Estimates, from a fitted model

# ML-estimated highest phonon frequency [wavenumbers]; ML-estimated enthalpy of formation [eV/atom]; ML-estimated bulk modulus K [GPa]
AgGeNO 918, -0.56, 71
Rb3B(AsO4)2 1103, -2.05, 34.4
Ba0.69Sr0.31MoO4 901, -2.67, 59
MnPS0.15Se2.85 521, -0.51, 33.8
MoSe2Br12 320, -0.37, 11.0
Tb2CdO4 595, -3.12, 133
KS2 516, -0.80, 16.0
Al1.99Ho0.01O3 799, -3.50, 246
LaMnSe3 233, -1.53, 62
diiron trisulfide (C2/m, no. 12) 411, -0.54, 56
KScH2CO5 2844, -2.16, 44.8
CuTePb2O6 749, -1.19, 96
DySbO4 (I4_1/amd, no. 141) 799, -2.66, 148
CaSr5O6 387, -3.11, 96
Tl3P2Br9 345, -0.65, 15.4
YFe3B4S12 871, -0.80, 61